film of ScPd₃ (100) (Pm3̄m) on LaP (100) (Fm3̄m); ML-r2SCAN+rVV10; interface dipole potential step ΔV 1.12 eV